# Estimates from a network trained on simulations for materials that may not exist (not first-principles results)

ML-DFT-r2SCAN run on AgAs4GaSi2 in I-4, No. 82, neutral V_{Ga}, Ga-rich finished: formation energy E_f = 2.5 eV
ML-DFT-r2SCAN run on CrOsTa2W6 in P4/mmm, No. 123, neutral V_{W}, W-rich finished: formation energy E_f = 3.0 eV